Values estimated by a neural network (not calculations)

[ML-r2SCAN+rVV10] 2L-TaNi2Te2 (remark: this method failed a lab check): reversible work of separation per unit interface area = 0.371 J m-2
[ML-r2SCAN+rVV10 with HSE06 band edges] K2HgO2(001) on hexagonal Si3N4(10-10), lattice match 2: valence band step from the substrate to the film = -0.55 eV
[ML-r2SCAN+rVV10] amorphous 58.1SiO2–24.6ZrO2–11.7Li2O–5.6MgO (mol%) (remark: a learned potential made the glass): Young's modulus E = 80 GPa
[ML-r²SCAN] amorphous Hf0.64Zr0.36O0.959N0.694 (remark: a learned potential made the glass): static dielectric constant = 26.1
[ML-r2SCAN+U] triclinic CaFe3Mo4O12 in P1, triclinic: shear modulus = 70 GPa
[ML-r2SCAN+rVV10] P6/mmm YB2(11-20) on P6/mmm YSi2(10-10) (remark: this method failed a lab check): work of separation (WoS) = 2.49 J m-2
[ML-r2SCAN with HSE06 band edges] Mo3Ge deposited on CdSe(10-10) (remark: this method failed a lab check): φBn = -0.11 eV
[ML-r2SCAN+rVV10] amorphous C81Bi19 at 2.755 g/cm³ (remark: a learned potential made the glass): per-atom formation energy = 0.48 eV per atom
[ML-HSE06 + spin-orbit coupling] ZnCdSe (Zn content 18.75%)/GaAsSb (Sb content 43.75%) heterojunction (substrate: Zn0.375Cd0.625Se(001)) (remark: this method failed a lab check): valence band step from the second layer to the first layer = -1.18 eV
[ML-r2SCAN+rVV10] amorphous 81.7GeO2–18.3Lu2O3 (mol%) (remark: a learned potential made the glass): per-atom formation energy = -2.29 eV per atom
[ML-r²SCAN] rhombohedral IrCo4VS8 in R3m, rhombohedral, neutral Ir vacancy (Vac_{Ir}), Ir-rich: E_f = 1.41 eV
[ML-r²SCAN] monoclinic AlCo2PtO7 in C2/m, monoclinic: shear modulus = 116 GPa
[ML-r²SCAN] trigonal CaAgGa2Al2 in P-3m1, trigonal, (10-11) slab: surface formation energy = 0.81 J m-2
[ML-r2SCAN+rVV10 with HSE06 band edges] monoclinic Sc4SeS5 in C2/m, monoclinic, substitutional Sb impurity at the S site (Sb_{S}), in the growth that favours it most (remark: further charges may be stable): defect formation enthalpy with the Fermi energy at midgap = 0.95 eV
[ML-HSE] monoclinic Pt2GaSe5F in Pm, monoclinic: estimated bandgap = 0.97 eV
[ML-r²SCAN] Ca3(WS4)(TeS3)2 in C2/c, at 300 K: lattice thermal conductivity without isotope scattering = 0.85 W m⁻¹ K⁻¹
[ML-RPBE] orthorhombic Mg4NiGa in Immm, orthorhombic, (011) slab: RPBE-calculated chlorine adsorption energy ΔE_Cl* = -1.96 eV
[ML-r2SCAN+rVV10 with HSE06 band edges] single-layer MoTe2/HfSiS (remark: this method failed a lab check): φBn = 1.00 eV
[ML-r²SCAN] cubic Ta in Im-3m, cubic, dilute Al impurity: E_sol relative to the pure solute element = -0.41 eV
[ML-r2SCAN with HSE06's shift] amorphous Si0.86Nb0.14O1.831N0.159 (remark: a learned potential made the glass; this method failed a lab check): estimated E_Tauc = 4.38 eV
[ML-r2SCAN+rVV10] SrTl(100) on top of AgI(100) (remark: this method failed a lab check): work of separation (WoS) = 1.43 J m-2
[ML-r2SCAN+rVV10] NiSi2(110) on top of Cu3VSe4(100) (remark: this method failed a lab check): work of separation (WoS) = 0.80 J m-2
[ML-r2SCAN with HSE06 band edges] Au2Bi deposited on Si(111) (remark: this method failed a lab check): φBn = 0.72 eV
[an ML model of the study of a defect (r2SCAN+rVV10, against HSE06's band edges)] SiSe2 in Ibam, Pd on Si's site (remark: further charges may be stable): E_form (mid-gap Fermi level, growth conditions favoring the defect) = 1.84 eV